formula, functional, remark, n-type SBH [eV]
R3m barium titanate (11-20) covered by P63/mmc trititanium aluminide (0001), ML-r2SCAN+rVV10 with HSE06 band edges, this method failed a lab check, 0.19
P6/mmm CoSn(0001) on Fm-3m Be2C(111), ML-r2SCAN+rVV10 with HSE06 band edges, this method failed a lab check, 1.33
P63/mmc indium monoselenide (0001) covered by P-3m1 titanium ditelluride (0001), ML-r2SCAN+rVV10 with HSE06 band edges, this method failed a lab check, 0.38
Fm-3m Ni(110) on P63mc CdS(11-20), ML-r2SCAN+rVV10 with HSE06 band edges, this method failed a lab check, 0.15
F-43m silver iodide (110) covered by Fm-3m platinum (110), ML-r2SCAN+rVV10 with HSE06 band edges, this method failed a lab check, 1.14
Fm-3m Cu(111) on C2/c Y2SiO5(10-1), ML-r2SCAN+rVV10 with HSE06 band edges, this method failed a lab check, 2.50
P42/mnm magnesium bismuthate (110) covered by P63/mmc Ta3AlC2 (0001), ML-r2SCAN+rVV10 with HSE06 band edges, this method failed a lab check, -0.95
Fm-3m Rh(111) on Ia-3 In2O3(100), ML-r2SCAN+rVV10 with HSE06 band edges, this method failed a lab check, 0.10
"Fm-3m sodium chloride (110) covered by Pm-3m Cu3Au (110), fit 3", ML-r2SCAN+rVV10 with HSE06 band edges, this method failed a lab check, 2.37
Immm Sr2PdO3 (101) covered by I4/mcm Zr2Ni (110), ML-r2SCAN+rVV10 with HSE06 band edges, this method failed a lab check, 0.28
Pnma HfSi(110) on Pm-3m Ca3PN(110), ML-r2SCAN+rVV10 with HSE06 band edges, this method failed a lab check, 0.91
"P21/c arsenic triselenide (010) covered by Pmmn Ag3Sn (100), fit 2", ML-r2SCAN+rVV10 with HSE06 band edges, this method failed a lab check, 0.80
Fm-3m Pd(111) on Pnma Ca2Sn(100), ML-r2SCAN+rVV10 with HSE06 band edges, this method failed a lab check, 0.28
"P63mc aluminum nitride (10-10) covered by Pm-3n tungsten (110), fit 2", ML-r2SCAN+rVV10 with HSE06 band edges, this method failed a lab check, 2.56
F-43m aluminum arsenide (110) covered by I4/mmm VNi3 (112), ML-r2SCAN+rVV10 with HSE06 band edges, this method failed a lab check, 0.69
P42/mnm magnesium antimonate (001) covered by P4/mmm MnIr (101), ML-r2SCAN+rVV10 with HSE06 band edges, this method failed a lab check, 0.68
P-6m2 TaN(10-10) on P21/c ZrO2(11-1), ML-r2SCAN+rVV10 with HSE06 band edges, this method failed a lab check, 2.19
"I41/amd hafnium silicate (110) covered by Fm-3m titanium nitride (100), fit 2", ML-r2SCAN+rVV10 with HSE06 band edges, this method failed a lab check, 1.63
P63/m silicon nitride (0001) covered by I41/amd tin (101), ML-r2SCAN+rVV10 with HSE06 band edges, this method failed a lab check, 4.31
Pnma calcium orthogermanate (101) covered by Pbam Ru5Si3 (010), ML-r2SCAN+rVV10 with HSE06 band edges, this method failed a lab check, 1.52
"I41/amd thorium silicate (110) covered by Fm-3m lanthanum dihydride (111), fit 3", ML-r2SCAN+rVV10 with HSE06 band edges, this method failed a lab check, 1.33
Pnma yttrium chromite (001) covered by Fm-3m aluminum (100), ML-r2SCAN+rVV10 with HSE06 band edges, this method failed a lab check, 1.50
"Pna21 cadmium diphosphide (100) covered by Fd-3m SrPd2 (110), fit 2", ML-r2SCAN+rVV10 with HSE06 band edges, this method failed a lab check, 1.02
I4/mmm Ca4As2O (001) covered by C2/m niobium diarsenide (20-1), ML-r2SCAN+rVV10 with HSE06 band edges, this method failed a lab check, 1.18
F-43m zinc telluride (110) covered by I41/amd yttrium disilicide (001), ML-r2SCAN+rVV10 with HSE06 band edges, this method failed a lab check, 1.26
Pmn21 Te2SO7 (010) covered by Cmcm LaRh (010), ML-r2SCAN+rVV10 with HSE06 band edges, this method failed a lab check, 1.84
"Fm-3m lead selenide (100) covered by Fm-3m vanadium nitride (100), fit 2", ML-r2SCAN+rVV10 with HSE06 band edges, this method failed a lab check, -0.55
C2/m Ga4GeO8 (20-1) covered by Pm-3m HoTl (100), ML-r2SCAN+rVV10 with HSE06 band edges, this method failed a lab check; 4f levels left out, 0.33
Pmn21 copper selenophosphate (110) covered by Im-3m iron (110), ML-r2SCAN+rVV10 with HSE06 band edges, this method failed a lab check, 0.64
I4/mmm CsAuCl3 (112) covered by Fm-3m copper (110), ML-r2SCAN+rVV10 with HSE06 band edges, this method failed a lab check, 0.03
Pnma PtSi(100) on P42/mnm TiO2(100), ML-r2SCAN+rVV10 with HSE06 band edges, this method failed a lab check, 0.45
R3m barium titanate (11-20) covered by Fm-3m copper (100), ML-r2SCAN+rVV10 with HSE06 band edges, this method failed a lab check, 0.20